# Machine-learning estimates for possibly hypothetical materials

crystal  symmetry  case  method  remark  result
monoclinic FeNF2  C2/m, no. 12  -  ML-HSE06  -  electronic permittivity 2.00
Co (0001) on top of Ni2B (112) (CuAl2 structure)  -  -  ML-r2SCAN+rVV10  this method failed a lab check  work of separation 4.27 J/m²
monoclinic intermetallic Ba6Pd3Au  P2_1/m, no. 11  -  ML-r²SCAN  -  bulk modulus 21.6 GPa
cubic NdP (neodymium phosphide)  Fm-3m, no. 225  (100) slab  ML-r²SCAN  -  surface energy 0.74 J/m²
tetragonal intermetallic La2NiIn8  P4/mmm, no. 123  -  ML-HSE06  -  predicted band gap 0.00 eV
tetragonal intermetallic TaPd9In2  P4/mmm, no. 123  In/Ta site exchange, charge: 0  ML-r²SCAN  -  energy to exchange two nearby atoms 0.14 eV
ScOF  R-3m  O on F's site  ML-DD-RSH-CAM  further charges may be stable  transition level above valence band (0/-1) 2.56 eV
monoclinic In3GaTi2O10 (indium gallium titanium oxide)  P2_1, no. 4  -  ML-r2SCAN+U and HSE06  -  static permittivity 29.7
tetragonal Ra2PbO4 (radium lead oxide)  I4/mmm, no. 139  -  ML-r²SCAN  -  mean electron mass 0.37 electron masses
cubic intermetallic MnPd3  Pm-3m, no. 221  -  ML-r²SCAN  -  resistivity at 300 K 11.9 μΩ cm
triclinic LiAlMo2O8 (lithium aluminum molybdenum oxide)  P-1, no. 2  O-site vacancy, at the chemical potential limit most favorable to the defect  ML-r2SCAN with HSE06 band edges  further charges may be stable  formation energy with Fermi level in mid gap 1.32 eV
glassy Si23.3Bi11.9Al4.4O39.3N21.2  -  -  ML-r2SCAN with HSE06's shift  a learned potential made the glass; this method failed a lab check  predicted Tauc gap 3.58 eV
Hf (10-10) [P6_3/mmc]/VFeSb (100) [F-43m] Schottky contact  -  -  ML-r2SCAN+rVV10 with HSE06 band edges  this method failed a lab check  electron barrier 0.59 eV
monoclinic CaP3 (calcium phosphide)  C2/m, no. 12  -  ML-r²SCAN  without LO-TO splitting  top optical phonon 460 cm⁻¹
NaCl (100) [Fm-3m]/ZnSb2O6 (100) [P4_2/mnm] interface  -  -  ML-r2SCAN+rVV10 with HSE06 band edges  -  valence offset (film less substrate) 0.58 eV
orthorhombic ScAgGeS3  Cmcm, no. 63  -  ML-r2SCAN and r2SCAN+rVV10  -  electronic permittivity 10.3
monoclinic MoTaSm2As2O12  Cc, no. 9  -  ML-r²SCAN  -  energy of formation -2.56 eV per atom
Li2Zr5N7  C2/m  (001) surface  ML-r²SCAN  -  work function 2.73 eV
triclinic Cu2SO4  P-1, no. 2  -  ML-r²SCAN  -  mean lattice thermal conductivity with one isotope of each element at 300 K by the Boltzmann equation in r2SCAN 0.89 W/(m K)
rhombohedral MgZrN2 (magnesium zirconium nitride)  R-3m, no. 166  O substituting for N  ML-HSE06  further charges may be stable  transition level above valence band (+1/0) 2.02 eV
glassy Te15.4Ti13.7Al5.1O65.8  -  -  ML-r²SCAN  a learned potential made the glass  static dielectric constant 20.0
orthorhombic Bi2SeS2  Immm, no. 71  -  ML-r2SCAN and r2SCAN+rVV10  -  static permittivity 108
trigonal Li6TeO2  P-3m1, no. 164  -  ML-HSE06+D3  -  energy of formation -1.58 eV per atom
cubic intermetallic BaRh2Bi  Fm-3m, no. 225  -  ML-r²SCAN  -  plasma frequency 3.97 eV
tetragonal Pd3MoBe2Ac2O11  P4_12_12, no. 92  -  ML-r²SCAN  -  electronic permittivity 6.03
Hf4Zr2NbCo2N9  C2/m  (201) surface  ML-r²SCAN  -  surface energy 1.76 J/m²
rhombohedral intermetallic Zr2W3Re  R-3m, no. 166  -  ML-r²SCAN  -  resistivity at 300 K 16.4 μΩ cm
amorphous Hf74In15Sr11 oxide  -  -  ML-r²SCAN  a learned potential made the glass  static dielectric constant 17.7
monoclinic BiPS4  P2_1, no. 4  -  ML-r2SCAN+rVV10  -  bulk modulus 21.3 GPa
orthorhombic CeIr2P2 (cerium iridium phosphide)  Fddd, no. 70  P/Ir site exchange, charge: 0  ML-r²SCAN  -  energy to exchange two nearby atoms 2.80 eV
BaZrIn4W2N10  P-1  at 300 K  ML-r²SCAN  -  isotopically pure lattice thermal conductivity 2.93 W/(m K)
C26H26S2  P-1  -  ML-r2SCAN+rVV10  -  hole mass 4.8 m_e